Estimated by a model fitted to DFT

ML-estimated HSE06 predicts that Ba migration by the interstitial mechanism in SiC in F-43m (3C, charge +2) has a migration barrier of 2.4 eV.

estimated r2SCAN gives Si migration by the interstitial mechanism in CaF2 in Fm-3m (fluorite-type, charge +4) a migration barrier of 2.4 eV.

surrogate r2SCAN predicts that interstitial W diffusion in zincblende InP (singly positive) has a migration barrier of 1.16 eV.

ML-r2SCAN gives the Se–vacancy pair moving on the O sublattice in θ-Al2O3 (net charge 0) a migration barrier of 4.31 eV.

ML-r2SCAN gives interstitial Ca diffusion in zincblende GaP (doubly positive) a migration barrier of 1.4 eV.

ML-estimated HSE06 gives interstitial Mn diffusion in wurtzite GaN (triply positive) a migration barrier of 1.33 eV.

ML-predicted r2SCAN gives interstitial Ag diffusion in diamond-cubic C (singly negative) a migration barrier of 5.3 eV.

surrogate r2SCAN predicts that interstitial Zr diffusion in zincblende BAs (net charge +4) has a migration barrier of 2.79 eV.

estimated r2SCAN predicts that interstitial Al diffusion in zincblende ZnS (triply positive) has a migration barrier of 1.63 eV.

ML-HSE06 predicts that the Ca–vacancy pair moving on the Ti sublattice in rutile TiO2 (net charge -6) has a migration barrier of 1.86 eV.

ML-r2SCAN gives the Cl–vacancy pair moving on the O sublattice in bixbyite Sc2O3 (singly positive) a migration barrier of 2.96 eV.

ML-r2SCAN predicts that Al migration by the interstitial mechanism in Cu2O in Pn-3m (cuprite, charge +1) has a migration barrier of 0.88 eV.

ML-predicted HSE06 gives interstitial N diffusion in zincblende GaSb (singly positive) a migration barrier of 1.01 eV.

ML-estimated r2SCAN gives interstitial Ar diffusion in rutile GeO2 (doubly positive) a migration barrier of 0.88 eV.

surrogate r2SCAN predicts that interstitial B diffusion in β-Si3N4 (net charge 0) has a migration barrier of 0.97 eV.

estimated r2SCAN gives interstitial Au diffusion in rhombohedral TaLiO3 (singly positive) a migration barrier of 1.31 eV.

ML-estimated r2SCAN predicts that the Se–vacancy pair moving on the O sublattice in zircon-type HfSiO4 (doubly positive) has a migration barrier of 2.96 eV.

ML-estimated HSE06 predicts that interstitial S diffusion in zircon-type ZrSiO4 (doubly negative) has a migration barrier of 0.34 eV.

ML-predicted HSE06 predicts that interstitial Cl diffusion in diamond-cubic Ge (singly negative) has a migration barrier of 1.18 eV.

ML-estimated r2SCAN predicts that Re migration by the interstitial mechanism in SiO2 in P3221 (α-quartz, charge +1) has a migration barrier of 1.44 eV.

ML-r2SCAN predicts that Mn migration by the vacancy mechanism in Si in Fd-3m (diamond-cubic, on Si's site, paired with a vacancy of Si, charge -1) has a migration barrier of 1.49 eV.

ML-predicted r2SCAN predicts that interstitial Mn diffusion in ordered ferroelectric ZrHfO4 (triply positive) has a migration barrier of 2.19 eV.

ML-estimated r2SCAN predicts that Hf migration by the interstitial mechanism in SnO in P4/nmm (tetragonal, charge +2) has a migration barrier of 1.35 eV.

estimated r2SCAN gives the Mg–vacancy pair moving on the Zr sublattice in tetragonal ZrO2 (net charge -6) a migration barrier of 2.68 eV.

ML-predicted r2SCAN predicts that interstitial Cr diffusion in zincblende CdTe (doubly positive) has a migration barrier of 0.7 eV.

ML-HSE06 predicts that the La–vacancy pair moving on the Al sublattice in zincblende AlAs (triply negative) has a migration barrier of 2.48 eV.

surrogate HSE06 predicts that the Sc–vacancy pair moving on the Zn sublattice in zincblende ZnTe (singly negative) has a migration barrier of 1.36 eV.

estimated r2SCAN gives the Fe–vacancy pair moving on the Zn sublattice in wurtzite ZnO (singly negative) a migration barrier of 1.12 eV.

surrogate r2SCAN predicts that Cu migration by the interstitial mechanism in GaAs in F-43m (zinc-blende, charge 0) has a migration barrier of 0.29 eV.

ML-estimated r2SCAN predicts that Be migration by the interstitial mechanism in ZnSe in F-43m (zinc-blende, charge 0) has a migration barrier of 0.76 eV.

ML-predicted r2SCAN predicts that interstitial Ag diffusion in monoclinic HfO2 (net charge 0) has a migration barrier of 2.07 eV.

ML-estimated r2SCAN predicts that As migration by the interstitial mechanism in InGaZnO4 in P2/m (ordered crystalline, charge +5) has a migration barrier of 1.93 eV.